Approximate values: calculated results with some random noise added.

Based on approximate r²SCAN (VASP, relaxed), the segregation energy from the bulk for indium substituted for silicon at site 1 (next to 2 Ge and 2 Si) in atomic plane 3 of wide sample 1 of an amorphous Ti$_{0.50}$(Si,Ge)0.50 contact on Si$_{0.5}$Ge$_{0.5}$ is estimated at about -0.17 eV.
In this work, the segregation energy from the bulk for a substitutional tin impurity at the a-Ti$_{0.50}$(Si,Ge)0.50-on-Si$_{0.5}$Ge$_{0.5}$ contact (sample 13, atomic plane 5, Si site 1, first shell of 3 Ge and 1 Si) at the approximate r²SCAN (Ansatz, on VASP's structure, spin orbit: False) level is -0.03 eV.
For the gallium dopant replacing silicon at site 1 of atomic plane 3 (coordinated by 4 Si) at the interface between silicon and amorphous Ti$_{0.50}$Si$_{0.50}$, sample 7, the approximate r²SCAN (VASP, relaxed, k points: 4) segregation energy from the bulk is about -0.61 eV.
What does approximate r²SCAN (Ansatz, on VASP's structure, k points: 4) give for the segregation energy from the bulk of the gallium dopant replacing silicon at site 1 of atomic plane 3 (coordinated by 4 Si) at the interface between silicon and amorphous Ti$_{0.50}$Si$_{0.50}$, sample 2? -1.21 eV.
With approximate r²SCAN (VASP, unrelaxed), the segregation energy from the bulk for Sb substituting for Si in plane 5 (site 8, 4 Si neighbors) at the a-Ti$_{0.50}$Si$_{0.50}$/Si interface, wide sample 1 is -0.39 eV.
With exchange and correlation described by approximate HSE06+SOC, the segregation energy from the bulk for the As dopant occupying the Ge position at site 3, next to 5 Ti and 2 Ge, within amorphous Ti$_{0.50}$(Si,Ge)0.50 in contact with Si$_{0.5}$Ge$_{0.5}$ (sample 3) is about -1.8 eV.
With the approximate r²SCAN (VASP, relaxed) functional, the segregation energy from the bulk for P for Si in the film (site 8, with 4 Ti and 5 Si as neighbours) at a contact of amorphous Ti0.50Si0.50 on Si, wide sample 4 works out to about -0.78 eV.
Evaluating the segregation energy from the bulk for a substitutional indium impurity at the a-Ni$_{0.50}$(Si,Ge)0.50-on-Si$_{0.5}$Ge$_{0.5}$ contact (sample 3, atomic plane 5, Si site 1, first shell of 2 Ge and 2 Si) with approximate r²SCAN (VASP, relaxed, spin orbit: False) gives -0.36 eV.
Approximate HSE06+SOC predicts the segregation energy from the bulk for substitutional P on Si site 5 (1 Ti and 2 Si neighbours) in plane 1 of the a-Ti$_{0.50}$Si$_{0.50}$/Si contact (wide sample 5) to be -1.09 eV.
The approximate r²SCAN (VASP, relaxed, k points: 4) segregation energy from the bulk for S for Si in the film (site 12, with 7 Ti as neighbours) at a contact of amorphous Ti0.50Si0.50 on Si, sample 13 is about -2.81 eV.
The approximate HSE06 (VASP, unrelaxed) segregation energy from the bulk for the phosphorus dopant replacing silicon at site 3 of atomic plane 4 (coordinated by 4 Si) at the interface between silicon and amorphous Co$_{0.50}$Si$_{0.50}$, sample 2 is about -0.52 eV.
Q: What is the approximate HSE06 (VASP, unrelaxed, spin orbit: False) segregation energy from the bulk for In for Ge in plane 3 (site 3, with 2 Ge and 2 Si as neighbours) at a contact of amorphous Ti0.50(Si,Ge)0.50 on Si0.5Ge0.5, sample 10? A: -0.58 eV.
